Surrogate-model predictions for known or invented materials.

Q: What does ML-r2SCAN give for the interchange of one In atom and one Rh atom in Sn2RhInBa (space group P4/nmm, No. 129) (charge: 0)?
A: The energy required to interchange two atoms on nearby lattice sites is 1.08 eV.